A fitted model's guesses (not first-principles results).

Nb3Pt5 (space group Pbam), pair of Pt_Nb and Nb_Pt antisite defects, charge: 0 | ML-DFT-r2SCAN | swap energy ΔE_swap for two nearby atoms: 1.44 eV
NiS (2L) | ML-r²SCAN+rVV10 (remark: this method failed a lab check) | ideal work of separation: 0.454 J/m2
VH2 on GaP(001) | ML-DFT-r2SCAN | interfacial energy: 1.00 J/m2
amorphous As19Ga8Te9Se52S12 | ML-r²SCAN+D3 (remark: a learned potential made the glass) | formation energy per atom: -0.11 eV/atom
CdTeO4 (space group P2/c), at 300 K | ML-DFT-r2SCAN | lattice thermal conductivity κ_pure of isotopically pure material: 6.2 W m⁻¹ K⁻¹
Ti3O2 (space group R-3c), (10-10) surface plane | ML-DFT-PBEsol | E_vac − EF: 3.27 eV
Ir (space group Fm-3m), isolated Sr solute atom | ML-DFT-r2SCAN | impurity solution energy relative to its pure element: 3.53 eV
amorphous SiSrTiON (24.2 at.% Si, 10.7 at.% Sr, 3.5 at.% Ti, 53 at.% O and 8.6 at.% N) | ML-DFT-r2SCAN (remark: a learned potential made the glass) | formation energy per atom: -2.79 eV/atom
K2Sr3In3Bi2Au (space group Cmcm) | ML-r²SCAN+rVV10 | B0: 26.4 GPa
Sc3TaTi2Ag2 (space group I4/mmm) | ML-DFT-r2SCAN | modulus of rigidity (G): 37.2 GPa
rhombohedral Bi4Se3(0001) grown on cubic SrS(100) | ML-r²SCAN+rVV10 (remark: this method failed a lab check) | work of separation W_sep: 0.34 J/m2
W2CrFe3 (space group I-4m2) | ML-DFT-r2SCAN | bare plasma frequency ωpl: 3.01 eV